* amorphous SiO2/HfO2 with an oxide layer of 75% Sn and 25% Sr: ML-r2SCAN (remark: a learned potential made the glass; this method failed a lab check; the HfO2 is largely crystalline) shift in threshold voltage -0.35 V
* SiO₂/HfO₂ (amorphous, oxide dipole layer with Li/Be = 75/25): ML-r2SCAN (remark: a learned potential made the glass; this method failed a lab check; the HfO2 is largely crystalline) shift in threshold voltage -0.68 V